Read every value below as a machine-learned estimate of what the stated method would give, not as a calculation or measurement. Some random noise has been added.

Question: For H at a site normally held by O directly beside Mo occupying one Hf site in monoclinic HfO2, what is the neutral-state binding energy in ML-HSE06? Answer: 0.4 eV.
For the binding energy of the added interstitial for Si containing interstitial Hf attached to a cluster of two S substituted next to a vacancy (remark: all defects neutral), the ML-HSE06 value is 2.8 eV.
For the minimum segregation energy (interface minus semiconductor interior, at the most favourable site) of one Sb atom in place of a host Si atom at the boundary between Si(001) and a film of Nb (remark: an idealized interface), ML-r2SCAN yields about -0.66 eV.
Within ML-HSE06, the association energy (energy released on pairing, with all species neutral) for O substituting for Ge and the Se_Ge substitutional defect in adjacent positions in the SiGe, ordered as zinc blende (the real alloy is random) lattice comes to 1.5 eV.
Note that the ML-HSE06 pair binding energy (energy of the isolated neutral defects minus that of the neutral pair) for Y at a site normally held by Ca adjacent to the Zr-on-Ca substitution in fluorite CaF2 is 0.44 eV.
Method: ML-r2SCAN+rVV10; property: film-substrate work of separation (including relaxation, with the impurity remaining on the surface where it is more stable); structure: the Pd(111)/baddeleyite-type HfO2(111) stack with Cr at a dose of 4.1e14 cm^-2 between the layers (remark: this method failed a lab check: a work of adhesion's change between two substrates); value: 1.5 J/m2.
With ML-r2SCAN+rVV10, the interfacial work of separation (both surfaces relaxed, impurity retained by the one that binds it more strongly) for Al-ended AlB2(0001) (aluminium diboride structure) covered first with C at an areal density of 11.7 nm^-2 and then with CoAl(110) (remark: this method has passed no lab check, and failed one on pairs that react) is about 2.1 J/m².
Property: trapping energy (energy released when the neutral cluster binds one more neutral interstitial); system: the Cr_i defect held at the vacancy-centred Be4V cluster in Si (Fd-3m); ML-HSE06 value: 2.3 eV.
Applied to one Fe atom in an interstitial position paired with Hf on the Ge sublattice at nearest-neighbour distance in Ge, ML-HSE06 gives the pair dissociation energy (energy needed to split the neutral pair into isolated neutral defects) as 1.2 eV.
